Ga3Ge6Ir4Ru2 (P1, No. 1)
functional: ML-DFT (r2SCAN)
electrical resistivity at 300 K: 81 uOhm cm

vanadium chromium oxide (VCr3O4) (Amm2, No. 38)
functional: ML-PBEsol with spin–orbit coupling
electrical resistivity at 300 K: 50 uOhm cm